Estimates for ideal, clean interfaces

Q: What does ML-r2SCAN+rVV10 give for R-3m As(0001) on R-3m PdCoO2(0001)?
A: The work of separation per unit area is 2.89 J/m².

Task: estimate the ML-r2SCAN+rVV10 result for a KCl(110)/RbLuSe$_2$(10$\bar{1}$4) stack.
Answer: work of separation per unit area 0.32 J/m²

Q: What does ML-r2SCAN+rVV10 give for a SmRh(111)/MnTiO$_3$(0001) stack (remark: this method failed a lab check: work of separation)?
A: The work of separation per unit area is 2.72 J/m².

Q: What does ML-r2SCAN+rVV10 give for a CoSi(100)/YNi$_2$(111) stack?
A: The work of separation per unit area is 3.34 J/m².

Q: What does ML-r2SCAN+rVV10 give for a LuPd(110)/ZrAl$_3$(001) stack?
A: The work of separation per unit area is 2.68 J/m².

Task: estimate the ML-r2SCAN+rVV10 result for a ZrB$_{12}$(100)/SmSF(001) stack (remark: this method failed a lab check: work of separation).
Answer: work of separation per unit area 1.52 J/m²

Q: What does ML-r2SCAN+rVV10 give for a V$_3$Ge(100)/PdSi(101) stack?
A: The work of separation per unit area is 3.44 J/m².

Q: What does ML-r2SCAN+rVV10 give for a fcc Co(100)/La$_2$Sn$_2$O$_7$(100) stack (remark: this method failed a lab check: work of separation)?
A: The work of separation per unit area is 1.46 J/m².

Q: What does ML-r2SCAN+rVV10 give for Fd-3m YPt2(110) on Fd-3m Gd2Sn2O7(110) (remark: this method failed a lab check: work of separation)?
A: The work of separation per unit area is 2.16 J/m².

Q: What does ML-r2SCAN+rVV10 give for Immm Nb3B4(001) on Fd-3m C(100) (remark: this method failed a lab check: work of separation)?
A: The work of separation per unit area is 4.23 J/m².

Task: estimate the ML-r2SCAN+rVV10 result for a Ti$_3$AlN(110)/Mo$_3$Al$_2$C(110) stack.
Answer: work of separation per unit area 4.66 J/m²

Q: What does ML-r2SCAN+rVV10 give for a Sr$_3$SnO(100)/PtS(101) stack (remark: this method failed a lab check: work of separation)?
A: The work of separation per unit area is 2.18 J/m².